# Machine-learning estimates for possibly hypothetical materials (not first-principles results)

When the interface of HgxCd1−xSe (x = 0.625) with InxGa1−xAs (x = 0.6875) grown on ZnTe(001) is calculated with ML-HSE06 with spin–orbit coupling (remark: this method failed a lab check), the barrier height for holes going from the first layer to the second layer is -0.34 eV.
We ran ML-HSE06 with spin–orbit coupling on the interface of Si1−xGex (x = 0.25) with Si1−xGex (x = 0.03125) grown on Si0.5Ge0.5(001) (remark: this method failed a lab check) and found that its barrier height for holes going from the first layer to the second layer is 0.10 eV.
When In0.5625Ga0.4375As0.9375P0.0625/In0.3125Ga0.6875As on AlP(001) is calculated with ML-HSE06 with spin–orbit coupling (remark: this method failed a lab check), the barrier height for holes going from the first layer to the second layer is 0.04 eV.
We ran ML-HSE06 with spin–orbit coupling on the interface of InxGa1−xAs (x = 0.9375) with InxGa1−xAs (x = 0.625) grown on AlAs(001) (remark: this method failed a lab check) and found that its barrier height for holes going from the first layer to the second layer is 0.10 eV.
When Al0.5Ga0.5As/In0.25Ga0.75P on Ge(110) is calculated with ML-HSE06 with spin–orbit coupling (remark: this method failed a lab check), the barrier height for holes going from the first layer to the second layer is 0.13 eV.
When Zn0.125Cd0.625Mg0.25Te/InSb on MgTe(110) is calculated with ML-HSE06 with spin–orbit coupling (remark: this method failed a lab check), the barrier height for holes going from the first layer to the second layer is -0.97 eV.
We ran ML-HSE06 with spin–orbit coupling on Si/Si0.96875Ge0.03125 on Si0.75Ge0.25(001) (remark: this method failed a lab check) and found that its barrier height for holes going from the first layer to the second layer is -0.02 eV.
We ran ML-HSE06 with spin–orbit coupling on CdSe/GaAs0.0625Sb0.9375 on InAs(001) (remark: this method failed a lab check) and found that its barrier height for holes going from the first layer to the second layer is -1.42 eV.
We ran ML-HSE06 with spin–orbit coupling on the interface of In0.3125Ga0.6875As0.4375P0.5625 with AlAs grown on GaAs(001) (remark: this method failed a lab check) and found that its barrier height for holes going from the first layer to the second layer is 0.36 eV.
We ran ML-HSE06 with spin–orbit coupling on the interface of Ge with CdxMg1−xS (x = 0.5625) grown on In0.25Al0.75P(001) (remark: this method failed a lab check) and found that its barrier height for holes going from the first layer to the second layer is 2.30 eV.
We ran ML-HSE06 with spin–orbit coupling on the interface of GaAs1−xSbx (x = 0.6875) with In0.6875Al0.25Ga0.0625As0.6875Sb0.3125 grown on GaSb(001) (remark: this method failed a lab check) and found that its barrier height for holes going from the first layer to the second layer is 0.37 eV.
We ran ML-HSE06 with spin–orbit coupling on the interface of In0.6875Ga0.3125As0.75Sb0.25 with InxAl1−xSb (x = 0.0625) grown on InAs0.5P0.5(001) (remark: this method failed a lab check) and found that its barrier height for holes going from the first layer to the second layer is -0.09 eV.
When the interface of In0.1875Ga0.8125P0.8125Sb0.1875 with Si1−xGex (x = 0.8125) grown on InP(110) is calculated with ML-HSE06 with spin–orbit coupling (remark: this method failed a lab check), the barrier height for holes going from the first layer to the second layer is -0.46 eV.
When the interface of InxAl1−xAs (x = 0.6875) with InxAl1−xAs (x = 0.5625) grown on In0.875Al0.125As(001) is calculated with ML-HSE06 with spin–orbit coupling (remark: this method failed a lab check), the barrier height for holes going from the first layer to the second layer is 0.03 eV.
When the interface of Ga0.6875Al0.3125As0.3125P0.6875 with InxGa1−xAs (x = 0.125) grown on InP(001) is calculated with ML-HSE06 with spin–orbit coupling (remark: this method failed a lab check), the barrier height for holes going from the first layer to the second layer is -0.26 eV.
We ran ML-HSE06 with spin–orbit coupling on the interface of AlxGa1−xSb (x = 0.6875) with In0.9375Ga0.0625As0.6875P0.3125 grown on GaAs(001) (remark: this method failed a lab check) and found that its barrier height for holes going from the first layer to the second layer is 0.71 eV.
We ran ML-HSE06 with spin–orbit coupling on the interface of GaAs1−xPx (x = 0.1875) with Al0.25Ga0.75As0.0625P0.9375 grown on GaAs(001) (remark: this method failed a lab check) and found that its barrier height for holes going from the first layer to the second layer is 0.35 eV.
We ran ML-HSE06 with spin–orbit coupling on the interface of HgxCd1−xS (x = 0.5) with In0.25Al0.75As0.875P0.125 grown on AlP(001) (remark: this method failed a lab check) and found that its barrier height for holes going from the first layer to the second layer is -0.61 eV.
When the interface of InAs with InAs1−xSbx (x = 0.5) grown on InP(001) is calculated with ML-HSE06 with spin–orbit coupling (remark: this method failed a lab check), the barrier height for holes going from the first layer to the second layer is -0.58 eV.
When the interface of MgS1−xSex (x = 0.6875) with In0.6875Al0.3125As0.375P0.625 grown on InP(110) is calculated with ML-HSE06 with spin–orbit coupling (remark: this method failed a lab check), the barrier height for holes going from the first layer to the second layer is -1.64 eV.
When the interface of Si1−xGex (x = 0.59375) with Si1−xGex (x = 0.96875) grown on InP(001) is calculated with ML-HSE06 with spin–orbit coupling (remark: this method failed a lab check), the barrier height for holes going from the first layer to the second layer is -0.21 eV.
We ran ML-HSE06 with spin–orbit coupling on Cd0.9375Mg0.0625S/In0.6875Ga0.3125As on InP(110) (remark: this method failed a lab check) and found that its barrier height for holes going from the first layer to the second layer is -1.51 eV.
When the interface of ZnTe with CdTe grown on MgSe0.3125Te0.6875(001) is calculated with ML-HSE06 with spin–orbit coupling (remark: this method failed a lab check), the barrier height for holes going from the first layer to the second layer is 0.00 eV.
We ran ML-HSE06 with spin–orbit coupling on GaAs/GaAs0.375P0.625 on Al0.75Ga0.25P(001) (remark: this method failed a lab check) and found that its barrier height for holes going from the first layer to the second layer is 0.42 eV.
We ran ML-HSE06 with spin–orbit coupling on the interface of CdTe with ZnSe grown on GaAs(110) (remark: this method failed a lab check) and found that its barrier height for holes going from the first layer to the second layer is 1.51 eV.
When the interface of InxGa1−xAs (x = 0.25) with In0.1875Al0.8125As0.8125Sb0.1875 grown on InP(001) is calculated with ML-HSE06 with spin–orbit coupling (remark: this method failed a lab check), the barrier height for holes going from the first layer to the second layer is 0.28 eV.
When InAs0.3125Sb0.6875/In0.9375Ga0.0625As0.8125P0.1875 on AlAs0.3125Sb0.6875(001) is calculated with ML-HSE06 with spin–orbit coupling (remark: this method failed a lab check), the barrier height for holes going from the first layer to the second layer is 0.83 eV.
We ran ML-HSE06 with spin–orbit coupling on In0.0625Al0.9375N/Mg0.1875Zn0.8125O on GaN(0001) (remark: this method failed a lab check) and found that its barrier height for holes going from the first layer to the second layer is -0.46 eV.
We ran ML-HSE06 with spin–orbit coupling on the interface of Hg0.3125Cd0.25Mg0.4375S with HgxZn1−xS (x = 0.6875) grown on Cd0.4375Mg0.5625S(001) (remark: this method failed a lab check) and found that its barrier height for holes going from the first layer to the second layer is -0.54 eV.
We ran ML-HSE06 with spin–orbit coupling on the interface of AlAs with AlAs1−xSbx (x = 0.125) grown on InAs(001) (remark: this method failed a lab check) and found that its barrier height for holes going from the first layer to the second layer is -0.11 eV.
When the interface of Si1−xSnx (x = 0.59375) with Si1−xGex (x = 0.5) grown on GaAs(001) is calculated with ML-HSE06 with spin–orbit coupling (remark: this method failed a lab check), the barrier height for holes going from the first layer to the second layer is 0.53 eV.
When ZnTe/MgSe0.6875Te0.3125 on InP(001) is calculated with ML-HSE06 with spin–orbit coupling (remark: this method failed a lab check), the barrier height for holes going from the first layer to the second layer is 1.13 eV.